Surrogate-model predictions

* zinc tin arsenide (110) (I-42d) with an indium (001) (I4/mmm) overlayer: ML-predicted r²SCAN+rVV10 (remark: this method failed a lab check: work of separation) work of separation 0.83 J/m²